Estimates for ideal, clean interfaces

Task: estimate the surrogate r2SCAN+rVV10 result for Pn-3m SiC2N4(100) on Pnma SrCaSi(100).
Answer: ideal work of separation 1.62 J m-2

Q: What does surrogate r2SCAN+rVV10 give for the Nb₃Pt (100)/BaMg₂P₂ (0001) interface (remark: this method failed a lab check: work of separation)?
A: The ideal work of separation is 2.31 J m-2.